Surrogate-model predictions

compound, space group, case, theory, remark, result
Si2N2O, Cmc21, Ca on Si's site next to interstitial Si, estimated HSE06 hybrid DFT, -, Eb (positive if bound) for EF = Ev + Eg/2 3.64 eV
m-HfO2, -, N at an interstitial site complexed with a vacancy on the O sublattice, surrogate HSE06 hybrid DFT, -, Eb (positive if bound) for V_O^{2+} + N_i^{2+} -> (V_O–N_i)^{4+} -0.22 eV
monoclinic O2Zr, "P21/c, no. 14", "diffusion of interstitial Sb, 3+ charge state", surrogate r2SCAN meta-GGA, -, migration barrier 2.51 eV
diamond-cubic Ge, -, Cr at an interstitial site complexed with Si on a lattice site, estimated HSE06 hybrid DFT, shallow levels aren't counted, (2+/+) level relative to the valence band maximum 0.03 eV
rhombohedral perovskite AlLaO3, -, Al-site Nb complexed with La-site In, ML-estimated HSE06 hybrid DFT, -, Eb (positive if bound) for EF = Ev + Eg/2 0.25 eV
wurtzite GaN, "P63mc, no. 186", H at an interstitial site complexed with N-site Te, ML-predicted HSE06 hybrid DFT, shallow levels aren't counted, (2+/0) level relative to the valence band maximum 2.15 eV
4H-CSi, "P63mc, no. 186", "vacancy-mediated N diffusion on the C sublattice, neutral charge state", ML-r2SCAN meta-GGA, -, migration barrier 3.77 eV
Al2O3, C2/m, "Sr migration by the vacancy mechanism, θ-phase, on Al's site, paired with a vacancy of Al, charge -4", estimated HSE06 hybrid DFT, -, migration barrier 3.07 eV
InGaZnO4 (indium gallium zinc oxide), "P2/m, no. 10", "vacancy on the Zn sublattice complexed with Ga-site Zr, ordered arrangement of the alloy atoms", ML-HSE06 hybrid DFT, -, Eb (positive if bound) for Zr_Ga^{+} + V_Zn^{+} -> (Zr_Ga–V_Zn)^{2+} -0.26 eV
diamond cubic Si, Fd-3m, interstitial Cu next to interstitial O, surrogate HSE06 hybrid DFT, -, Eb (positive if bound) for EF = Ev + Eg/2 0.28 eV
β-Ga2O3, "C2/m, no. 12", "diffusion of interstitial As, 1+ charge state", ML-HSE06 hybrid DFT, -, migration barrier 0.51 eV
h-BN, P63/mmc, C on B's site next to interstitial Mn, surrogate HSE06 hybrid DFT, -, Eb (positive if bound) for C_B^{0} + Mn_i^{0} -> (C_B–Mn_i)^{0} 1.79 eV
GeO2, P42/mnm, "Sb migration by the interstitial mechanism, rutile, charge +1", estimated r2SCAN meta-GGA, -, migration barrier 0.91 eV
alpha-quartz SiO2, P3221, interstitial N next to interstitial O, estimated HSE06 hybrid DFT, -, Eb (positive if bound) for N_i^{-} + O_i^{2-} -> (N_i–O_i)^{3-} -1.15 eV
bixbyite In2O3, -, O-site Te complexed with In-site Sn, estimated HSE06 hybrid DFT, -, Eb (positive if bound) for Sn_In^{+} + Te_O^{2+} -> (Sn_In–Te_O)^{3+} -0.73 eV
cubic diamond (C), -, Bi on a lattice site complexed with Be on a lattice site, estimated HSE06 hybrid DFT, shallow levels aren't counted, (+/0) level relative to the valence band maximum 2.56 eV
2H-MoS2, "P63/mmc, no. 194", Mo-site Nb complexed with Mo-site B, ML-HSE06 hybrid DFT, -, Eb (positive if bound) for B_Mo^{0} + Nb_Mo^{-} + h⁺ -> (B_Mo–Nb_Mo)^{0} 0.33 eV
zinc-blende GaSb, F-43m, O on Sb's site next to interstitial Na, surrogate HSE06 hybrid DFT, shallow levels aren't counted, (2+/0) level relative to the valence band maximum 0.06 eV
hafnon (HfO4Si), -, Si-site Y complexed with Si-site La, ML-predicted HSE06 hybrid DFT, -, Eb (positive if bound) for La_Si^{+} + Y_Si^{+} -> (La_Si–Y_Si)^{2+} 0.67 eV
rutile (O2Ti), -, Ti-site Ga complexed with Ti-site C, estimated HSE06 hybrid DFT, -, Eb (positive if bound) for C_Ti^{+} + Ga_Ti^{-} -> (C_Ti–Ga_Ti)^{0} 0.35 eV
zinc-blende AsGa, -, Ni at an interstitial site complexed with Ni at an interstitial site, ML-HSE06 hybrid DFT, -, Eb (positive if bound) for Ni_i^{0} + Ni_i^{0} -> (Ni_i–Ni_i)^{0} 0.26 eV
HfZrO4 (hafnium zirconium oxide), "Pc, no. 7", "Fe at an interstitial site complexed with Cu at an interstitial site, ordered arrangement of the alloy atoms", ML-estimated HSE06 hybrid DFT, shallow levels aren't counted, (4+/3+) level relative to the valence band maximum 1.9 eV
InP, F-43m, "Au migration by the interstitial mechanism, zinc-blende, charge +1", surrogate r2SCAN meta-GGA, -, migration barrier 0.67 eV
wurtzite ZnO, P63mc, Li on Zn's site next to interstitial Zn, estimated HSE06 hybrid DFT, -, "Eb (positive if bound) for n-type limit, EF = Ec 2.31 eV"